Calculated results with some random noise added

{"compound": "wurtzite GaN", "space_group": "P63mc", "system": "Ge on Ga's site next to a vacancy of Ga", "method": "approximate hybrid DFT (HSE06)", "pair binding energy (positive = bound) for Ge_Ga[+1] + v_Ga[−1] -> (Ge_Ga-v_Ga)[0] [eV]": 0.9}
{"compound": "zinc-blende Si0.5Ge0.5", "space_group": "F-43m", "system": "germanium divacancy, ordered alloy", "method": "approximate hybrid DFT (HSE06)", "remark": "v_Ge–v_Ge(-2) can rearrange into a lower defect; a lower state of v_Ge–v_Ge(-2) may be missing; v_Ge(-1) can rearrange into a lower defect", "pair binding energy (positive = bound) for v_Ge[−1] + v_Ge[−1] -> (v_Ge-v_Ge)[−2] [eV]": 1.54}
{"compound": "monoclinic hafnia", "system": "complex formed by a La atom occupying a Hf lattice site and the H interstitial", "method": "approximate hybrid DFT (HSE06)", "pair binding energy (positive = bound) for EF at midgap [eV]": 0.27}
{"compound": "zinc-blende gallium phosphide", "system": "complex formed by a N atom occupying a P lattice site and a N atom occupying a P lattice site", "method": "approximate hybrid DFT (HSE06)", "pair binding energy (positive = bound) for N_P[0] + N_P[0] -> (N_P-N_P)[0] [eV]": -0.01}
{"compound": "zinc-blende gallium antimonide", "space_group": "F-43m", "system": "complex formed by a Te atom occupying a Sb lattice site and a Ga vacancy defect", "method": "approximate hybrid DFT (HSE06)", "pair binding energy (positive = bound) for Te_Sb[+1] + v_Ga[−1] -> (Te_Sb-v_Ga)[0] [eV]": 0.83}
{"compound": "rutile tin dioxide", "space_group": "P42/mnm", "system": "complex formed by a Sb atom occupying a Sn lattice site and a Ta atom occupying a Sn lattice site", "method": "approximate hybrid DFT (HSE06)", "pair binding energy (positive = bound) for Sb_Sn[+1] + Ta_Sn[+1] -> (Sb_Sn-Ta_Sn)[+2] [eV]": -0.07}
{"compound": "3C-silicon carbide", "system": "complex formed by a B atom occupying a Si lattice site and a P atom occupying a Si lattice site", "method": "approximate hybrid DFT (HSE06)", "pair binding energy (positive = bound) for B_Si[−1] + P_Si[+1] -> (B_Si-P_Si)[0] [eV]": 0.32}
{"compound": "monoclinic zirconium dioxide", "space_group": "P21/c", "system": "complex formed by a Si atom occupying a Zr lattice site and a Ti atom occupying a Zr lattice site", "method": "approximate hybrid DFT (HSE06)", "pair binding energy (positive = bound) for Si_Zr[0] + Ti_Zr[−1] -> (Si_Zr-Ti_Zr)[−1] [eV]": 0.01}